Output of a DFT surrogate (not first-principles results).

formula	symmetry	theory	absorption cross section per particle volume (C$_{abs}$/V) for a small sphere immersed in water, 700 to 1350 nm [μm²/μm³]
Zn3Ga	I4/mmm	ML-DFT-r2SCAN	0.586
Au$_{8}$CaCu$_{8}$In$_{8}$Y$_{7}$	F-43m	ML-DFT-r2SCAN	4.70